Within ML-HSE, a zinc-on-yttrium substitution in YSbSe3 in P2_1/m (remark: further charges may be stable) is found to have a (0/−) acceptor level above the valence band of 0.03 eV.